Values estimated by a neural network for known or invented materials:

ML-r²SCAN+U+rVV10 run on Cs2MgNiCl6 (No. 164) finished: heat of formation = -1.94 eV atom⁻¹